A fitted model's guesses:

compound, theory, γ_int [J/m2]
CaSi on In2AsP(001), ML-r2SCAN meta-GGA, -0.57
Nb/O-terminated diamond (111), ML-r2SCAN meta-GGA, -5.68
VIr/ZnSe (001), ML-r2SCAN meta-GGA, 1.43
ZrB12/β-Ga2O3 (100), ML-r2SCAN meta-GGA, 0.00
NbRh3/N-terminated diamond (110), ML-r2SCAN meta-GGA, 5.07
TiZn3 on CdZnTe2(001), ML-r2SCAN meta-GGA, 0.62
ScSi/diamond (100), ML-r2SCAN meta-GGA, 3.27
TiSb2/4H-SiC (000-1), ML-r2SCAN meta-GGA, 1.73
Ti3Ga/GaP (110), ML-r2SCAN meta-GGA, -0.10
Pd2Ge/3C-SiC (100), ML-r2SCAN meta-GGA, 1.39
FeGe/AlGaN2 (0001), ML-r2SCAN meta-GGA, 1.97
LaC2/AlAs (110), ML-r2SCAN meta-GGA, -0.11
NbSi2/O-terminated diamond (100), ML-r2SCAN meta-GGA, -1.70
RuGa on InGaAs2(001), ML-r2SCAN meta-GGA, 0.81
Au/Ga2AsP (001), ML-r2SCAN meta-GGA, 0.57
PdSn3/N-terminated diamond (110), ML-r2SCAN meta-GGA, 5.03
AuCu3/Si (100), ML-r2SCAN meta-GGA, 0.76
NbRh/6H-SiC (0001), ML-r2SCAN meta-GGA, 0.73
VB2/InAlAs2 (110), ML-r2SCAN meta-GGA, 1.74
PtSn4/c-BN (110), ML-r2SCAN meta-GGA, 3.50
Nb5Te4/InAlAs2 (110), ML-r2SCAN meta-GGA, 0.59
Ag on Cd2SeTe(001), ML-r2SCAN meta-GGA, 0.61
Nb3Sn/GaN (10-10), ML-r2SCAN meta-GGA, 1.11
V2B3 on AlGaN2(10-10), ML-r2SCAN meta-GGA, 2.52
ErS/AlSb (001), ML-r2SCAN meta-GGA, 0.26
YB12/F-terminated diamond (111), ML-r2SCAN meta-GGA, -3.69
PdGe/ZnO (000-1), ML-r2SCAN meta-GGA, 1.30
Nb3Ga2/diamond (110), ML-r2SCAN meta-GGA, 4.08
LaZn4/H-terminated diamond (111), ML-r2SCAN meta-GGA, -0.11
ErSi/O-terminated diamond (111), ML-r2SCAN meta-GGA, -5.92
ScNiSi/InAs (100), ML-r2SCAN meta-GGA, 0.26
V3Rh on 4H-SiC(000-1), ML-r2SCAN meta-GGA, 1.74